{"compound": "Ag3Y2ScS6", "space_group": "C2/m", "method": "ML-r²SCAN+rVV10", "CBM effective mass [m0]": 0.98}
{"compound": "FrNbO₃", "space_group": "P4mm, #99", "method": "ML-r2SCAN", "ε_s": 22.5}
{"compound": "amorphous B₂O₃–La₂O₃ (69 mol% B₂O₃, 31 mol% La₂O₃)", "method": "ML-r²SCAN+rVV10", "remark": "a learned potential made the glass", "modulus of elasticity in tension [GPa]": 65}
{"compound": "hexagonal LaZn₅(0001)/hexagonal gallium nitride (101̄0) stack", "method": "ML-r²SCAN+rVV10 with HSE06 band edges", "remark": "this method failed a lab check", "electron Schottky barrier [eV]": 1.13}
{"compound": "Se in the Mo matrix (T = 600 K)", "method": "ML-r2SCAN", "free energy of solute segregation to grain boundaries [eV]": -1.47}
{"compound": "Pt3Sn(111) on BaSO4(100) (baryte structure)", "method": "ML-r²SCAN+rVV10", "remark": "this method failed a lab check", "ideal work of separation [J/m²]": 0.51}
{"compound": "PbTi₀.₅Ge₀.₅O₃/Ba₀.₅Pb₀.₅TiO₃, strained to SrTiO₃ (001)", "method": "an ML model of a dielectric-dependent hybrid+SOC", "remark": "this method failed a lab check", "hole barrier from PbTi₀.₅Ge₀.₅O₃ into Ba₀.₅Pb₀.₅TiO₃ [eV]": -0.05}
{"compound": "Na₂SiCd₁₃Te₁₆", "space_group": "P1̄, #2", "method": "ML-r²SCAN+rVV10", "elastic shear modulus [GPa]": 10.7}
{"compound": "CdZnIn₄O₈", "space_group": "R3m, #160", "method": "ML-r2SCAN", "high-frequency dielectric constant ε_∞ (r2SCAN)": 4.47}
{"compound": "Ti5Pt25Rb8", "space_group": "I4/m", "system": "(001) surface", "method": "ML-RPBE", "RPBE-calculated hydrogen adsorption energy ΔE_H* [eV]": -0.40}
{"compound": "calcium", "space_group": "Fm3̄m, #225", "system": "dilute-limit Ti incorporation", "method": "ML-r2SCAN", "solution energy referenced to the solute's elemental chemical potential [eV]": 1.17}
{"compound": "CaAu₂In₅", "space_group": "Immm, #71", "method": "ML-r2SCAN", "enthalpy of formation [eV/atom]": -0.35}
{"compound": "CoRh2Se4", "space_group": "C2/m", "system": "(310) surface", "method": "an ML model of the study of adsorption in HSE06 (starting from r²SCAN+rVV10's structures)", "S adsorption energy (HSE06) [eV]": -0.18}
{"compound": "PtCP", "space_group": "Pnma, #62", "method": "ML-r2SCAN", "bulk resistivity at room temperature [μΩ·cm]": 28.5}
{"compound": "amorphous (BaO)₀.₇₅₈(Nb₂O₅)₀.₂₄₂", "method": "ML-r²SCAN+rVV10", "remark": "a learned potential made the glass", "dens. [g/cm³]": 5.05}
{"compound": "Sr₀.₅Pb₀.₅TiO₃/sodium niobate, strained to K₀.₅Ag₀.₅TaO₃ (001)", "method": "an ML model of a dielectric-dependent hybrid+SOC", "remark": "this method failed a lab check", "electron barrier from Sr₀.₅Pb₀.₅TiO₃ into NaNbO₃ [eV]": -0.34}
{"compound": "orthorhombic germanium selenide (001) covered by pyrite-type platinum diarsenide (100)", "method": "ML-r²SCAN+rVV10", "remark": "this method failed a lab check", "ideal work of separation [J/m²]": 0.73}
{"compound": "lanthanum lutetium oxide/KTa₀.₅Nb₀.₅O₃, strained to Sr₀.₅Pb₀.₅SnO₃ (001)", "method": "an ML model of a dielectric-dependent hybrid+SOC", "remark": "this method failed a lab check", "electron barrier from LaLuO₃ into KTa₀.₅Nb₀.₅O₃ [eV]": -3.62}
{"compound": "P4/mmm BaNb4O6(001) on Fm-3m CsF(100)", "method": "ML-r²SCAN+rVV10", "remark": "this method failed a lab check", "ideal work of separation [J/m²]": 1.03}
{"compound": "Sc₃Ti₃Pd₄C₄", "space_group": "P4/nmm, #129", "method": "ML-r2SCAN", "elastic shear modulus [GPa]": 81}
{"compound": "calcium tungstate (001) (scheelite type)/vanadium(110) interface", "method": "ML-r²SCAN+rVV10 with HSE06 band edges", "electron Schottky barrier [eV]": 1.13}
{"compound": "La3Cd on amorphous Al2O3", "method": "ML-r2SCAN", "remark": "a learned potential made the glass; this method failed a lab check", "effective metal work function [eV]": 3.40}
{"compound": "RbKAgSCl", "space_group": "Cmc2₁, #36", "method": "ML-r2SCAN", "high-frequency dielectric constant ε_∞ (r2SCAN)": 3.80}
{"compound": "BeSiSb₈O₁₈", "space_group": "P1̄, #2", "method": "ML-r2SCAN", "bulk elastic modulus [GPa]": 69}
{"compound": "Ra₃Sr₄O₇", "space_group": "Immm, #71", "system": "F_O", "method": "ML-HSE06", "remark": "further charges may be stable", "(+1/0) donor level above the valence band [eV]": 3.73}
{"compound": "Si14H5AsO5S2W", "space_group": "P-1", "method": "ML-r²SCAN+rVV10", "predicted VBM–CBM gap [eV]": 1.27}
{"compound": "Pd₃SnO₈", "space_group": "P2/m, #10", "method": "ML-r²SCAN, averaged at 300 K, over all directions", "mean hole effective mass m_h* [m0]": 2.88}
{"compound": "NaMg2InSe4", "space_group": "I-42m", "method": "ML-GW (G0W0 from r²SCAN)", "predicted VBM–CBM gap [eV]": 3.70}
{"compound": "MgHfGa₆ (211)", "space_group": "P4/mmm, #123", "method": "ML-r2SCAN", "work function [eV]": 4.11}
{"compound": "HfZrTiNb (001)", "space_group": "P4mm, #99", "method": "ML-r2SCAN", "surface energy σ [J/m²]": 1.58}
{"compound": "SnCdGaS₃", "space_group": "Cm, #8", "system": "Tm_Cd", "method": "ML-HSE06", "remark": "further charges may be stable; 4f levels left out", "(+1/0) donor level above the valence band [eV]": 1.27}
{"compound": "a-Sr₀.₆Ta₀.₄O₁.₆/InGaSb₂ gate stack", "method": "ML-r²SCAN with hybrid band edges", "remark": "a learned potential made the glass; this method failed a lab check", "electron barrier height [eV]": 2.78}